# Approximate values from a learned model for materials that may not exist (not simulated directly)

## WB$_{2}$/6H-SiC(0001) contact
ML-r2SCAN with HSE06 band edges results
remark: this method failed a lab check
electron barrier: 0.7 eV